Estimates, from a fitted model

# ML-estimated atomic volume [Å³/atom]
Sm15Sn44Ni52: 17.78
Tl₂Hg₃H₂I₈O: 33.1
V2.1Mn0.9As2: 15.44
YBP₃: 16.98
HgH₅RuC₂O₃: 11.38
AgCrF₇: 13.86
LaMnGeO5: 12.65
Ti(GaRh)2: 14.60
Cs2HgSI2: 42.7
K₂Cu₂SO₆: 14.46
Rb₂Cu₃Au: 26.1
C₃CdCsN₃O₃: 16.68
Ga₂Sc₂GeO₈: 11.36
Sm₂₁Ru₈Bi₇C₁₂: 21.3
DyCr(BO₃)₂: 10.07
LiInCl4: 24.8